* NiFeSbAs3O13 (P-31c): ML-r2SCAN+U shear modulus 67 GPa
* LaNaSb2O7 (Imma): ML-DFT (r2SCAN) shear modulus 91 GPa
* NaFe3Ru6 (P-1): ML-DFT (r2SCAN) shear modulus 61 GPa
* Np2Er3Na3Se2Br14 (P2/c): ML-DFT (r2SCAN) shear modulus 9 GPa
* CdHoLiP2 (P4/nmm): ML-DFT-PBEsol shear modulus 44 GPa
* Rh5GeGa4 (P4/mmm): ML-DFT (r2SCAN) shear modulus 59 GPa
* NbHf2Co2N5 (R-3m): ML-DFT (r2SCAN) shear modulus 100 GPa
* Co3WTa2 (P1): ML-DFT (r2SCAN) shear modulus 101 GPa
* C8H5ClO4 (P-1): ML-r2SCAN+rVV10 shear modulus 7 GPa
* GaSmS3 (Pnma): ML-DFT (r2SCAN) shear modulus 38 GPa
* Ru9Ir18Sn2Cr4ZrSr2 (Pc): ML-DFT (r2SCAN) shear modulus 117 GPa
* Hf2NbIn (P4/mmm): ML-DFT (r2SCAN) shear modulus 48 GPa
* AlGaCu2S4 (I-42m): ML-DFT (r2SCAN) shear modulus 38 GPa
* W2Ir9NiNbMg6 (P4/m): ML-DFT (r2SCAN) shear modulus 103 GPa
* BeScNd2TeS5 (P3m1): ML-DFT (r2SCAN) shear modulus 20 GPa
* ordered Ge0.5Si0.5As (P2/m): ML-DFT (r2SCAN) shear modulus 14 GPa
* Sn3PtO5 (Pc): ML-r2SCAN+rVV10 shear modulus 54 GPa
* InTi2Hf (Cmcm): ML-DFT (r2SCAN) shear modulus 55 GPa
* Ti10TaB4C7 (I4/mmm): ML-DFT (r2SCAN) shear modulus 186 GPa
* KTaP2Se6 (P21/c): ML-DFT (r2SCAN) shear modulus 9 GPa
* AlGaY2Te6 (P2_1/m): ML-DFT (r2SCAN) shear modulus 14 GPa
* Ni5Zn2O7 (Pmmn): ML-DFT (r2SCAN) shear modulus 92 GPa
* Zn5O4S (P6_3/mmc): ML-DFT (r2SCAN) shear modulus 44 GPa
* Cr3Ca4 (R-3): ML-DFT (r2SCAN) shear modulus 15 GPa
* Ti4Si (Imma): ML-DFT (r2SCAN) shear modulus 59 GPa
* BaCuVTe3 (Cmcm): ML-r2SCAN+rVV10 shear modulus 22 GPa
* Sm4Si2O7Te2Se (I4_1/amd): ML-DFT (r2SCAN) shear modulus 52 GPa
* VNb2NB8 (P6/mmm): ML-DFT (r2SCAN) shear modulus 215 GPa
* YO2H2Br (P2_1/m): ML-r2SCAN+rVV10 shear modulus 27 GPa
* TiFeAsSe2 (P2/m): ML-r2SCAN+rVV10 shear modulus 34 GPa
* SrBa3Ge2O8 (P-3m1): ML-DFT (r2SCAN) shear modulus 37 GPa
* Al8VCo5 (P3m1): ML-DFT (r2SCAN) shear modulus 87 GPa